Estimates for ideal, clean interfaces

With ML-predicted r2SCAN+rVV10, we obtain for P-6m2 WC(10-10) on Pm-3m CoGa(111) a work of separation per unit area of 4.8 J/m².
Calculations on P4/mmm PdHg(110) on P6/mmm NbAu2(10-10) with ML-predicted r2SCAN+rVV10 yield a work of separation per unit area of 3.55 J/m².
Calculations on orthorhombic ZrPtGe(100) grown on L21 Co₂FeAl(100) with ML-predicted r2SCAN+rVV10 yield a work of separation per unit area of 4.28 J/m².
Calculations on cubic niobium-tin(100) grown on CsCl-type PrCd(110) with ML-predicted r2SCAN+rVV10 yield a work of separation per unit area of 2.55 J/m².
With ML-predicted r2SCAN+rVV10, we obtain for orthorhombic vanadium monoboride (010) grown on antiperovskite Ti₃AlN(111) a work of separation per unit area of 4.75 J/m².
With ML-predicted r2SCAN+rVV10, we obtain for tetragonal titanium aluminide (001) grown on hexagonal BaAgP(101̄0) (remark: this method failed a lab check: work of separation) a work of separation per unit area of 2.19 J/m².
Calculations on tetragonal yttrium tetraboride (100) grown on fcc rhodium(111) with ML-predicted r2SCAN+rVV10 yield a work of separation per unit area of 3.56 J/m².
Calculations on rhombohedral nickel subsulfide (101̄1) grown on cubic HfRu(100) with ML-predicted r2SCAN+rVV10 yield a work of separation per unit area of 3.53 J/m².
With ML-predicted r2SCAN+rVV10, we obtain for P63/mmc PtSb(10-10) on Fd-3m LiZn(111) a work of separation per unit area of 1.61 J/m².
Calculations on trigonal Sb₂Te(0001) grown on body-centered tetragonal indium(001) with ML-predicted r2SCAN+rVV10 yield a work of separation per unit area of 0.5 J/m².
Calculations on trigonal discandium carbide (0001) grown on tetragonal Ti₄O₅(101) with ML-predicted r2SCAN+rVV10 yield a work of separation per unit area of 2.75 J/m².
Calculations on orthorhombic Ag₃Sn(001) grown on cubic cobalt monosilicide (100) with ML-predicted r2SCAN+rVV10 yield a work of separation per unit area of 2.02 J/m².
Calculations on cubic V₃Ge(100) grown on rhombohedral aluminum fluoride (101̄4) with ML-predicted r2SCAN+rVV10 (remark: this method failed a lab check: work of separation) yield a work of separation per unit area of 0.97 J/m².
Calculations on P4/mcc NbTe4(110) on I41md TaP(103) with ML-predicted r2SCAN+rVV10 yield a work of separation per unit area of 0.67 J/m².
With ML-predicted r2SCAN+rVV10, we obtain for tetragonal CoPt(001) grown on cubic lanthanum aluminate (110) (remark: this method failed a lab check: work of separation) a work of separation per unit area of 1.74 J/m².
With ML-predicted r2SCAN+rVV10, we obtain for AgMg(110) on Nb2C(01−11) (anti-CdI2 structure) (remark: this method has passed no lab check, and failed one on pairs that react) an interface separation energy of 2.32 J/m².
With ML-predicted r2SCAN+rVV10, we obtain for cubic ceria(110) grown on monoclinic lead sesquioxide (100) a work of separation per unit area of 1.56 J/m².
Calculations on the rock salt-structured scandium nitride (001)–scandium(0001) interface with ML-predicted r2SCAN+rVV10 (remark: this method failed its lab check) yield an interface separation energy of 1.96 J/m².
Calculations on Fm-3m Pd(100) on Cmcm SrSn(111) with ML-predicted r2SCAN+rVV10 yield a work of separation per unit area of 2.82 J/m².
With ML-predicted r2SCAN+rVV10, we obtain for Pnma SrCO3(001) on C2/m Sb2AsS2(20-1) a work of separation per unit area of 0.35 J/m².
With ML-predicted r2SCAN+rVV10, we obtain for Pm-3m CoAl(110) on R-3m KErTe2(0001) (remark: this method failed a lab check: work of separation) a work of separation per unit area of 0.32 J/m².
With ML-predicted r2SCAN+rVV10, we obtain for cubic silver oxide (100) grown on tetragonal BaZrN₂(001) a work of separation per unit area of 1.81 J/m².
Calculations on pyrite-type palladium diantimonide (110) grown on stannite Cu₂CdSnTe₄(001) with ML-predicted r2SCAN+rVV10 (remark: this method failed a lab check: work of separation) yield a work of separation per unit area of 0.81 J/m².
With ML-predicted r2SCAN+rVV10, we obtain for fcc palladium(111) grown on tetragonal HfSiS(001) a work of separation per unit area of 1.94 J/m².